Estimated by a model fitted to DFT

Formula; Theory; Remark; Ideal work of separation (W_sep) [J/m2]
Ga₂AsP(100) [zincblende (110)] on a GdTaO₄(001) substrate; ML-r2SCAN+rVV10; -; 0.66
SnO₂(100) on a CaSe(100) substrate; ML-r2SCAN+rVV10; -; 0.55
SrNb₄O₆(001) on a ZrRu(100) substrate; ML-r2SCAN+rVV10; -; 2.3
Ni(100) on a Ge₂As₂Te₅(0001) substrate; ML-r2SCAN+rVV10; this method failed a lab check: work of separation; 1.9
TiSi₂(010) [Cmcm] on a ThN(100) substrate; ML-r2SCAN+rVV10; -; 3.58
Co₂Si(101) on a CuAl₂(110) substrate; ML-r2SCAN+rVV10; -; 4.17
CoPt(001) on a PdGa(100) substrate; ML-r2SCAN+rVV10; -; 3.23
Pb₂ZrTiO₆(100) [perovskite (110)] on a rhombohedral BaTiO₃(11-20) substrate; ML-r2SCAN+rVV10; -; 2.79
Ni₂Ge(100) on a TiGa₃(112) substrate; ML-r2SCAN+rVV10; -; 2.7
Cu₃Ge(100) on a Zr₃AlN(021) substrate; ML-r2SCAN+rVV10; -; 3.42
SnO₂(101) on a GeSe(100) substrate; ML-r2SCAN+rVV10; -; 0.65
TaN(11-20) [P-62m] on a cubic CsPbBr₃(100) substrate; ML-r2SCAN+rVV10; this method failed a lab check: work of separation; 0.48